Estimated by a model fitted to DFT

1. Al2O3 in C2/m, Co_i(+1), θ-phase: surrogate r2SCAN migration barrier 0.28 eV
2. wurtzite GaN in P63mc, missing Ga atom beside a Si atom occupying a N site: ML-predicted HSE06 binding energy of the pair in charge state +4 7.74 eV
3. wurtzite AlN in P63mc, Mn on the Al sublattice and the V_N defect side by side: estimated HSE06 (remark: shallow levels aren't counted) +2/+1 thermodynamic level (from VBM) 1.15 eV
4. 4H-SiC in #186, complex of a S substitutional on C and a vanadium interstitial: estimated HSE06 binding energy (positive if they attract) (Fermi level at mid-gap) -0.4 eV
5. monoclinic HfO2, nearest-neighbour pair of Cu at an interstitial site and H at an interstitial site: ML-HSE06 (remark: shallow levels aren't counted) +2/0 ionization level above the VBM 3.64 eV
6. Cu2O, +1 state of As interstitial, cuprite: estimated r2SCAN activation energy for migration 0.72 eV
7. α-quartz SiO2, P occupying one Si site directly beside the Zn-on-Si substitution: surrogate HSE06 Fermi-level-dependent binding energy at the conduction band's bottom -0.52 eV
8. bulk hexagonal BN, complex of C at an interstitial site and the Sn_B substitutional defect at nearest-neighbour separation: ML-estimated HSE06 (remark: shallow levels aren't counted) energy of the 0/-1 transition above the valence band top 2.9 eV